# ML estimates for known or invented materials

Within ML-r²SCANh, Fe₈PAu₇Se₁₄S in P2₁ is found to have a ΔEf of -0.29 eV per atom. a crystalline Rh electrode on a-ZrO₂, with 4.5 O/nm² at the interface was studied in ML-DFT-r2SCAN (remark: a learned potential made the glass; this method failed a lab check), where its WF_eff equals 5.47 eV. Within ML-r²SCAN+U, Pd₆SF₁₁ in Cm is found to have an effective mass of holes of 4.2 m_e. Within ML-DFT-r2SCAN, ZrCu₂Ga₃ in Cmmm is found to have a ΔEf of -0.32 eV per atom. PtZnTe in P2₁/c was studied in ML-r²SCAN+rVV10 (remark: without LO-TO splitting), where its highest-frequency Γ mode without LO–TO splitting equals 211 cm^-1. SrSi₃As₂Ru₂₀ in P4̄3n was studied in ML-DFT-r2SCAN, where its bulk resistivity at room temperature equals 120 μΩ·cm. MnAl₁₄Ge in P2/m was studied in ML-DFT-r2SCAN, where its mean linear CTE at 300 K equals 17.7 ppm/K. Pm_Sr in SrSc₂S₄ in Pnma was studied in ML-DFT-HSE06 (remark: further charges may be stable; 4f levels left out), where its donor level (+1/0) above Ev equals 2.34 eV. the Ag(110)–single-layer WS₂ interface was studied in ML-r²SCAN+rVV10, where its work of separation without relaxation equals 0.70 J/m2. Within ML-r²SCAN+rVV10, melt-quenched amorphous In₁₅Sb₁₂Te₃₅Se₃₈ (remark: a learned potential made the glass) is found to have a gravimetric density of 5.54 g/cm³. Within ML-r²SCAN+U, Ra2Sr4Zr3W3O18 in P-3m1 (at 300 K) is found to have a lattice thermal conductivity κ_pure of isotopically pure material of 3.9 W m⁻¹ K⁻¹. Within ML-r²SCAN on a learned potential's paths, migration of the zirconium vacancy in Zr₅Ge₂Te₂ in Cmce (path: the easiest) is found to have a migration energy of 2.06 eV. monolayer h-BN on ZrC(100) was studied in ML-r²SCAN+rVV10, where its work of separation without relaxation equals 0.36 J/m2. the β-Ga₀.₇₅Al₁.₂₅O₃/β-Al₀.₅In₀.₂₅Ga₁.₂₅O₃ heterojunction, coherently strained to (001)-oriented β-Al₀.₇₅Ga₁.₂₅O₃ was studied in an ML model of a dielectric-dependent hybrid + SOC (remark: this method failed a lab check), where its ΔEc (second layer relative to the first layer) equals -1.01 eV. Within ML-DFT-r2SCAN, Ga₂AsP(001) covered by Ti₂Pd₃ is found to have an interfacial energy γ of 0.35 J/m2. Within ML-DFT-r2SCAN, Zn/Ag site exchange in Ba₂Na₂Zn₇In₇Ag₂ in P3̄m1 (charge: 0) is found to have a ΔE for site exchange of a nearby atom pair of -0.05 eV.